1. Ba2Cu2HfS5 (C2/m, no. 12): ML-DFT (r2SCAN) sum of IR intensities 3860 km/mol
2. KBa7B8I3O18 (R-3m): ML-DFT (r2SCAN) sum of IR intensities 21570 km/mol
3. CdZn4Te4S (Imm2, no. 44): ML-DFT (r2SCAN) sum of IR intensities 1815 km/mol
4. CsNdS2 (Aea2): ML-r²SCAN+rVV10 and r²SCAN sum of IR intensities 1570 km/mol
5. Y2AsN (I-42d, no. 122): ML-DFT (r2SCAN) sum of IR intensities 4297 km/mol
6. FrKMnSi2W2O10 (P-1, no. 2): ML-r²SCAN+U and HSE06 sum of IR intensities 13066 km/mol
7. Te9As8Se3 (P-1): ML-r²SCAN+rVV10 and r²SCAN sum of IR intensities 8710 km/mol
8. Hf9Pd3O4F20 (C2/m, no. 12): ML-r²SCAN+U and HSE06 sum of IR intensities 18770 km/mol
9. Dy3BeGaSe7 (P63, no. 173): ML-r²SCAN and HSE06 sum of IR intensities 3927 km/mol
10. CRuUO6 (P312, no. 149): ML-r²SCAN and HSE06 sum of IR intensities 14011 km/mol
11. Ba3Ta6Si4O26 (P-62m, no. 189): ML-DFT (r2SCAN) sum of IR intensities 48618 km/mol
12. Sr2ReTcH18 (P63/mmc): ML-DFT (r2SCAN) sum of IR intensities 10561 km/mol
13. K2CaSnP4 (Ibam): ML-r²SCAN+rVV10 and r²SCAN sum of IR intensities 1935 km/mol
14. Gd3LaO6 (R-3, no. 148): ML-DFT (r2SCAN) sum of IR intensities 8885 km/mol
15. Na2Ga3Cl8 (C2/m, no. 12): ML-r²SCAN+U and HSE06 sum of IR intensities 1793 km/mol
16. SrYMnSnO6 (P1, no. 1): ML-r²SCAN+U and HSE06 sum of IR intensities 8385 km/mol